| compound | symmetry | system | theory | remark | result |
|---|---|---|---|---|---|
| U2V2Ir | I4/mmm | (110) face | an ML model of the study of adsorption in HSE06+D4 (starting from r²SCAN's structures) | - | hydrogen adsorption energy E_ads at the HSE06-D4 level -1.00 eV |
| K3Ge2O6 | R-3 | - | ML-hybrid DFT (HSE06) | - | predicted energy band gap 3.45 eV |
| ordered Cs0.5K0.5LiZnTe2 | I-4m2 | - | ML-r²SCAN+rVV10 | - | mean κ_lat at 300 K with no phonon–isotope scattering (r2SCAN phonon BTE) 1.56 W/m·K |
| Si3GeC2N6 | Pna21 | (010) surface, from the bulk band edges | ML-DFT (r2SCAN) | - | VBM depth below vacuum 6.27 eV |
| Rh6Ge5Sb | P2_1/m | - | ML-DFT (r2SCAN) | - | bulk modulus K 168 GPa |
| H20C23I4N10 | I4/mmm | interstitial N | ML-r²SCAN+rVV10 with HSE06 band edges | further charges may be stable | E(-/0) - E_VBM 1.50 eV |
| film of Mo2C on CdZnTe2(001) | - | - | ML-DFT (r2SCAN) | - | specific interface energy γ_i 1.69 J/m2 |
| ordered AgIn0.5Ga0.5O2 | P-3m1 | N_O center | ML-hybrid DFT (HSE06) | further charges may be stable | E(-/0) - E_VBM 0.72 eV |
| Ba2Mg3Ge3AsPt13 | I-4m2 | - | ML-DFT (r2SCAN) | - | formation energy -0.73 eV atom⁻¹ |
| non-crystalline Te-Se (49 at.% Se, balance Te) | - | - | ML-r²SCAN+D3 | a learned potential made the glass | predicted band gap E_g excluding band-tail states 1.06 eV |
| VAu3Co | Fm-3m | - | ML-DFT (r2SCAN) | - | shear modulus 33.7 GPa |
| a-Fe-B-Pd (13 at.% B and 10 at.% Pd, balance Fe) | - | - | ML-DFT (r2SCAN) | a learned potential made the glass; the modulus is about 15% above a fully relaxed glass's | modulus of elasticity 141 GPa |
| non-crystalline Se-Te-Ge-Sb (36 at.% Te, 17 at.% Ge and 7 at.% Sb, balance Se) | - | - | ML-hybrid DFT (HSE06) | a learned potential made the glass | predicted band gap E_g excluding band-tail states 1.67 eV |
| ordered Rb0.5Li0.5ZnAs | P-3m1 | - | ML-r²SCAN+rVV10 | - | bulk modulus K 43.6 GPa |
| monoclinic In2Ge2O7(010) on top of cubic TiNiSn(110) | - | - | ML-r²SCAN+rVV10 | this method failed a lab check | interface separation energy 2.58 J/m2 |
| InxGa1−xAs (x = 0.125)/AlxGa1−xAs (x = 0.3125) heterostructure on GaAs(001) | - | - | ML-HSE06+SOC | this method failed a lab check | valence-band offset (In0.125Ga0.875As minus Al0.3125Ga0.6875As) 0.24 eV |